{"compound": "Zn2O3F", "space_group": "Amm2, No. 38", "method": "ML-r2SCAN+U", "hole eff. mass (c direction) [m0]": 2.80}
{"compound": "NaGa3O2F6", "space_group": "P-3m1, No. 164", "method": "ML-r²SCAN", "hole eff. mass (c direction) [m0]": 16.3}
{"compound": "Cu3CoF8", "space_group": "P1, No. 1", "method": "ML-r2SCAN+U", "hole eff. mass (c direction) [m0]": 13.3}
{"compound": "AcFe2PaO8", "space_group": "I-4m2, No. 119", "method": "ML-r2SCAN+U", "hole eff. mass (c direction) [m0]": 3.5}
{"compound": "InPO4", "space_group": "I-4, No. 82", "method": "ML-r²SCAN", "hole eff. mass (c direction) [m0]": 7.4}
{"compound": "CsRb7Co4Si4O16", "space_group": "Cmc2_1, No. 36", "method": "ML-r2SCAN+U", "hole eff. mass (c direction) [m0]": 14.2}
{"compound": "CsCuUS3", "space_group": "Cmcm", "method": "ML-r2SCAN+rVV10", "hole eff. mass (c direction) [m0]": 4.7}
{"compound": "CsNaAgCl3", "space_group": "Cmcm", "method": "ML-r2SCAN+rVV10", "hole eff. mass (c direction) [m0]": 3.0}
{"compound": "BaSrSiS2O2", "space_group": "P-1", "method": "ML-r2SCAN+rVV10", "hole eff. mass (c direction) [m0]": 2.24}
{"compound": "B2(SO4)3", "space_group": "P2_1, No. 4", "method": "ML-r²SCAN", "hole eff. mass (c direction) [m0]": 11.5}
{"compound": "Li8SnTe6", "space_group": "Pmm2, No. 25", "method": "ML-r2SCAN+rVV10", "hole eff. mass (c direction) [m0]": 1.17}
{"compound": "K2CoSiO4", "space_group": "Cmc2_1, No. 36", "method": "ML-r2SCAN+U", "hole eff. mass (c direction) [m0]": 13.3}
{"compound": "KNa2AuH6", "space_group": "P-3m1, No. 164", "method": "ML-r²SCAN", "hole eff. mass (c direction) [m0]": 1.28}
{"compound": "(NH4)4HgI6", "space_group": "P4/mnc, No. 128", "method": "ML-r2SCAN+rVV10", "hole eff. mass (c direction) [m0]": 1.06}
{"compound": "Y2Pa4SbPO16", "space_group": "P2_1/c, No. 14", "method": "ML-r²SCAN", "hole eff. mass (c direction) [m0]": 6.3}
{"compound": "NbF5", "space_group": "Pnma, No. 62", "method": "ML-r2SCAN+rVV10", "hole eff. mass (c direction) [m0]": 20.1}
{"compound": "Cs2Ga4GeS9", "space_group": "I4/mmm, No. 139", "method": "ML-r2SCAN+rVV10", "hole eff. mass (c direction) [m0]": 2.95}
{"compound": "K2B4TeAs2O15", "space_group": "P1, No. 1", "method": "ML-r²SCAN", "hole eff. mass (c direction) [m0]": 8.2}
{"compound": "Cs2ZnAuN24", "space_group": "P2/c, No. 13", "method": "ML-r²SCAN", "hole eff. mass (c direction) [m0]": 8.6}
{"compound": "ScSBr", "space_group": "Pmmn, No. 59", "method": "ML-r2SCAN+rVV10", "hole eff. mass (c direction) [m0]": 4.2}
{"compound": "Mn6Zn9Ni3O28", "space_group": "P1, No. 1", "method": "ML-r2SCAN+U", "hole eff. mass (c direction) [m0]": 5.4}
{"compound": "Sc2SiSe5", "space_group": "Imm2, No. 44", "method": "ML-r2SCAN+rVV10", "hole eff. mass (c direction) [m0]": 2.84}
{"compound": "MgHf(BO3)2", "space_group": "R-3", "method": "ML-r²SCAN", "hole eff. mass (c direction) [m0]": 3.5}
{"compound": "BaCaPdO3", "space_group": "C2/m, No. 12", "method": "ML-r²SCAN", "hole eff. mass (c direction) [m0]": 7.7}
{"compound": "K3RbBa2P8O24", "space_group": "I-4, No. 82", "method": "ML-r²SCAN", "hole eff. mass (c direction) [m0]": 25.9}
{"compound": "Sb2O2(Te2O5)(TeO3)2", "space_group": "Pc, No. 7", "method": "ML-r²SCAN", "hole eff. mass (c direction) [m0]": 6.0}
{"compound": "Lu2GeO5", "space_group": "C2/c, No. 15", "method": "ML-r²SCAN", "hole eff. mass (c direction) [m0]": 2.48}
{"compound": "CsNd(SO4)2", "space_group": "P2_12_12_1, No. 19", "method": "ML-r²SCAN", "hole eff. mass (c direction) [m0]": 20.4}
{"compound": "ZnAu2SnS4", "space_group": "C2/m, No. 12", "method": "ML-r²SCAN", "hole eff. mass (c direction) [m0]": 0.49}
{"compound": "ZnSbO4", "space_group": "Pbcn, No. 60", "method": "ML-r2SCAN+U", "hole eff. mass (c direction) [m0]": 2.91}
{"compound": "In2Se2ICl", "space_group": "P2, No. 3", "method": "ML-r2SCAN+rVV10", "hole eff. mass (c direction) [m0]": 2.94}
{"compound": "Li4H10CdCl4F6N2", "space_group": "C2/c, No. 15", "method": "ML-r2SCAN+rVV10", "hole eff. mass (c direction) [m0]": 6.0}